Estimates, from a fitted model

Table. ML-estimated v_T [km/s].
WPb6Tl3Br6Cl15: 1.23
SbS2: 2.00
Er2MgS4: 2.41
Fe5La3O12: 3.24
SbAu: 1.26
NiS1.75Se0.25 [Pa-3]: 3.47
MnH8Br2O4: 1.92
C12F10O: 1.61
BaGeN2: 2.67
AsO5: 2.00
ZnGeO3 (zinc metagermanate): 3.18
Tm2O: 2.32
ZrSe0.0468N0.8883: 4.41
Ba0.42Ir4Sb9.21Si2.79: 2.46
Mn9Ge4: 2.65
Zr5GeC4: 4.44
Zn2SiSnP4: 3.43
Cu2Ga0.04Ge0.96Se3: 2.03
Ba3Cr2Si3O12: 3.26
Ta0.01Nb0.99: 1.92
Mn3B2: 4.54
HfLa2: 1.59
CoSeZr: 2.97
CuZrO3: 3.19